A fitted model's guesses for possibly hypothetical materials (not first-principles results):

According to ML-DFT (r2SCAN), neutral Vac_Ta in Ni22P6SbTa3 (Pm-3m) (Ta-rich) has a formation enthalpy of 0.43 eV. At the ML-DFT (r2SCAN) level, Ga2NbZn (212) (P4/mmm) shows an E_vac − EF of 4.33 eV. At the ML-r2SCAN+U level, F5NiPd (P-1) shows an electron effective mass of 2.9 m₀. According to ML-r2SCAN+rVV10, amorphous Ge18In11Sb6Se65 (remark: a learned potential made the glass) has a tensile modulus of 19.8 GPa. According to ML-DFT (r2SCAN), a Zr3Co contact on O-terminated diamond(110) has an interfacial energy of -4.22 J/m^2. At the ML-r2SCAN+rVV10 level, a Mo(110) (Im-3m)/B6P(10-11) (R-3m) junction (remark: this method failed a lab check) shows a work of interfacial separation of 4.53 J/m^2. According to ML-DFT (r2SCAN), neutral Vac_Ga in GaInO3 (P63/mmc) (Ga-rich) has a formation enthalpy of 9.81 eV. At the ML-r2SCAN+rVV10 with HSE06 band edges level, Rb2PaF7(001) (C2/c) covered by ZnWO4(010) (P2/c), coincidence cell 2 shows an Ev(film) - Ev(substrate) of 2.03 eV. According to ML-r2SCAN+rVV10, Rh(001) on Ti-ended Ti2AlC(0001) (211 MAX structure) (remark: this method failed a lab check) has a work of separation (WoS) of 6.44 J/m^2. According to ML-DFT (r2SCAN), Co8Lu8Pd3Y21 (I4/mcm) has a plasma energy ħω_p of 1.30 eV. At the ML-DFT (r2SCAN) level, Co5Ni3Sm2 (Ibam) shows an intrinsic resistivity at 300 K of 48 μΩ-cm. According to ML-r2SCAN+rVV10 with HSE06 band edges, the SrTl(110) (Pm-3m)/Ca3SnO(100) (Pm-3m) interface (remark: this method failed a lab check) has an Ec − EF at the interface of 0.64 eV.